Machine-learning estimates, not calculations

Pm-3m BaSnO3(100) on Pm-3m CsAu(110) by ML-estimated r2SCAN+rVV10 → W_sep 1 J m-2
CoAl(110) (Pm-3m) grown on NbAu2(10-10) (P6/mmm) by ML-estimated r2SCAN+rVV10 → W_sep 4.1 J m-2
CdAs2O6(10-10) (P-31m) grown on BaSe(100) (Fm-3m) by ML-estimated r2SCAN+rVV10 → W_sep 0.8 J m-2
P21/c Pd7Se2(001) on Fm-3m Pd(100) by ML-estimated r2SCAN+rVV10 → W_sep 3 J m-2
P-3m1 Ti2O(0001) on P63/mmc AgAlO2(11-20) by ML-estimated r2SCAN+rVV10 (remark: this method failed a lab check: work of separation) → W_sep 4.5 J m-2
YB4(100) (P4/mbm) grown on Be(0001) (P63/mmc) by ML-estimated r2SCAN+rVV10 → W_sep 2.1 J m-2
YMg(110) (Pm-3m) grown on Zr5Te4(100) (I4/m) by ML-estimated r2SCAN+rVV10 → W_sep 1.3 J m-2
Ti2AlC(0001) (P63/mmc) grown on YPt2(111) (Fd-3m) by ML-estimated r2SCAN+rVV10 → W_sep 4.9 J m-2